Estimated by a model fitted to DFT

{"formula": "hexagonal NbN (10-12)/trigonal La2O2S (0001) interface", "xc": "ML-predicted r2SCAN+rVV10", "remark": "this method failed a lab check: work of separation", "work of separation [J/m²]": 2.15}
{"formula": "B-ended aluminium diboride-type AlB2 (0001) covered by Pt (111)", "xc": "ML-predicted r2SCAN+rVV10", "remark": "this method has passed no lab check, and failed one on pairs that react", "work of separation [J/m²]": 3.05}